Machine-learning estimates:

Q: What does ML-r2SCAN give for ordered Hf$_{0.5}$Zr$_{0.5}$VNi$_{4}$ in Amm2, #38?
A: The K is 194 GPa.

Task: estimate the ML-r²SCAN+U+rVV10 result for EuCdI$_{4}$ in P2/m, #10.
Answer: volume 41 Å3/atom

Task: estimate the ML-r2SCAN result for Na$_{2}$CaLaIn$_{4}$ in P312, #149.
Answer: interband imaginary permittivity ε″ at 0.5 eV 51

Q: What does ML-r²SCAN+U+rVV10 give for CsRh(NiH3)6(ClO4)2Cl2 in R-3?
A: The electron effective mass in the ab plane is 11 mₑ.